However they are worded, all statements below give machine-learned estimates of the named method's results, not calculations or measurements. Some random noise has been added.

For a system consisting of an extra vanadium atom between lattice sites adjacent to one Cl atom in an interstitial position in bulk 2H-WSe2, the ML-HSE06 neutral-state binding energy is about 2.1 eV.
Note on an extra Nb atom between lattice sites next to an extra W atom between lattice sites in orthorhombic Si2N2O: pairing energy (isolated neutral defects minus neutral pair, positive if bound) with ML-HSE06 is 2.65 eV.
System: the nearest-neighbour configuration of one H atom in an interstitial position and Se occupying one O site in wurtzite BeO; functional: ML-HSE06; pair dissociation energy (energy needed to split the neutral pair into isolated neutral defects): about -0.26 eV.
Density functional theory with ML-HSE06 puts the defect-defect binding energy for the first-neighbour pair formed by the Li interstitial and substitutional Se on the N site in Si3N4 (remark: all defects neutral) at about 0.2 eV.
As for HfO2 (Pca21) containing one Ti atom in an interstitial position and Ti on the Hf sublattice as nearest neighbours, the binding energy (cost of moving the two defects far apart, all species neutral) with ML-HSE06 comes out at 1.92 eV.
Applied to θ-Al2O3 containing one Ag atom in place of a host Al atom and substitutional Mo on the Al site as nearest neighbours, ML-HSE06 gives the binding energy (cost of moving the two defects far apart, all species neutral) as 2.03 eV.
Note that the ML-HSE06 neutral binding energy (referenced to the two isolated neutral defects, positive if pairing is favoured) for a defect pair in bixbyite Sc2O3 with the Zn_Sc substitutional defect next to a vacancy on the O sublattice is about 4.06 eV.
The predicted neutral-pair binding energy (positive when the pair is more stable than its separate neutral parts) for a vacancy on the Zn sublattice paired with a single Ca atom replacing Zn at nearest-neighbour distance in ZnTe, using ML-HSE06, is about 0.42 eV.
The short answer is that the ML-HSE06 pairwise binding energy for the nearest-neighbour configuration of one Zr atom in an interstitial position and the Br_S substitutional defect in bulk 2H-WS2 (remark: all defects neutral) is 0.55 eV.
